# Values estimated by a neural network for materials that may not exist (not calculations)

crystal & space group & theory & result \\
\hline
Au$_{2}$Ga$_{6}$Ti$_{3}$Ba$_{9}$ & P1 & ML-DFT-r2SCAN & intraband plasma frequency 1.02 eV \\
Al$_{2}$Pd$_{3}$La$_{2}$ & P4/mmm & ML-DFT-r2SCAN & formation enthalpy -0.84 eV atom⁻¹ \\